Estimated by a model fitted to DFT

Crystal & Method & Remark & Ideal work of separation [J m⁻²] \\
\hline
Fm$\bar{3}$m Fe$_3$Si(110) with a P2$_1$/m TaSe$_3$(001) overlayer & estimated r²SCAN+rVV10 & - & 1.74 \\
Sb(0001) on Si-ended V3Si(111) (A15 structure) & estimated r²SCAN+rVV10 & this method has passed no lab check, and failed one on pairs that react & 1.52 \\
Fm$\bar{3}$m LiCl(100) with a P2/c ScNbO$_4$(110) overlayer & estimated r²SCAN+rVV10 & - & 0.41 \\
Fm$\bar{3}$m RbI(100) with a Pbcn V$_2$C(110) overlayer & estimated r²SCAN+rVV10 & this method failed a lab check: work of separation & 0.6 \\
Al-terminated AlB$_2$(0001) covered by Pt$_3$Sn(111) & estimated r²SCAN+rVV10 & this method has passed no lab check, and failed one on pairs that react & 3.89 \\
Fd$\bar{3}$m MgSc$_2$S$_4$(100) with a Cmcm CrB(010) overlayer & estimated r²SCAN+rVV10 & this method failed a lab check: work of separation & 1.43 \\
Fm$\bar{3}$m PrH$_2$(110) with an I4/mcm CoSn$_2$(100) overlayer & estimated r²SCAN+rVV10 & - & 1.42 \\
Fm$\bar{3}$m Ac(110) with a Fm$\bar{3}$m Al(111) overlayer & estimated r²SCAN+rVV10 & - & 1.67 \\
P4$_2$/nmc HfO$_2$(100) with a Pca2$_1$ ZrO$_2$(110) overlayer & estimated r²SCAN+rVV10 & - & 3.38 \\
P4$_2$/mnm RuO$_2$(100) with a Fm$\bar{3}$m Ag(111) overlayer & estimated r²SCAN+rVV10 & - & 1.27 \\
Pnnm RuSb$_2$(010) with a Fdd2 Y$_3$Ge$_5$(011) overlayer & estimated r²SCAN+rVV10 & this method failed a lab check: work of separation & 1.55 \\
Pm$\bar{3}$m SrHg(111) with a P$\bar{6}$m2 MoC(10$\bar{1}$0) overlayer & estimated r²SCAN+rVV10 & - & 2.03 \\
P4/mmm FePd(101) with a P$\bar{3}$m1 TiTe$_2$(0001) overlayer & estimated r²SCAN+rVV10 & - & 1.28 \\
Cmcm VB(010) on F-43m TiNiSn(100) & estimated r²SCAN+rVV10 & this method failed a lab check: work of separation & 3.78 \\
Fm$\bar{3}$m ThO$_2$(111) with a P4/mbm V$_3$B$_2$(110) overlayer & estimated r²SCAN+rVV10 & this method failed a lab check: work of separation & 1.89 \\
I4/mcm KN$_3$(100) with a Fm$\bar{3}$m Pb(111) overlayer & estimated r²SCAN+rVV10 & this method failed a lab check: work of separation & 0.26 \\
Cmcm MgTi$_2$O$_5$(001) with a P2$_1$/c MoO$_2$(010) overlayer & estimated r²SCAN+rVV10 & this method failed a lab check: work of separation & 0.86 \\
P6/mmm TiB$_2$(10$\bar{1}$2) with a P6$_3$/mmc Ti$_2$AlC(0001) overlayer & estimated r²SCAN+rVV10 & - & 4.72 \\
Pmn2$_1$ Te$_2$SO$_7$(010) with a P$\bar{6}$m2 MoP(10$\bar{1}$0) overlayer & estimated r²SCAN+rVV10 & this method failed a lab check: work of separation & 0.21 \\
Pm-3m CoAl(110) on Pm-3m MgAu(111) & estimated r²SCAN+rVV10 & - & 2.5 \\
P$\bar{3}$m1 Ta$_2$C(01$\bar{1}$1) with a P$\bar{6}$m2 NbN(10$\bar{1}$0) overlayer & estimated r²SCAN+rVV10 & - & 3.7 \\
Pm$\bar{3}$m SrMg(110) with a Pm$\bar{3}$m RuAl(110) overlayer & estimated r²SCAN+rVV10 & - & 2.4 \\
C2/c PrNbO$_4$(22$\bar{1}$) with a P$\bar{6}$m2 ZrTe(11$\bar{2}$0) overlayer & estimated r²SCAN+rVV10 & this method failed a lab check: work of separation & 1.23 \\
P6$_3$/mmc Ti$_2$InN(0001) with a Pnma SrRuO$_3$(100) overlayer & estimated r²SCAN+rVV10 & - & 4.21 \\